Surrogate-model predictions

monoclinic TaSb2(001) on top of tetragonal Zr2Ni(110) by ML-estimated r2SCAN+rVV10 → work of separation (WoS) 3.32 J/m²
hexagonal MoN(10-11) on top of orthorhombic NiB(110) by ML-estimated r2SCAN+rVV10 → work of separation (WoS) 3.75 J/m²